1. Pa-3 MgSe2(100) on P21 Te2O5(001): ML-r2SCAN+rVV10 (remark: this method failed a lab check) work of separation per unit area 0.81 J m-2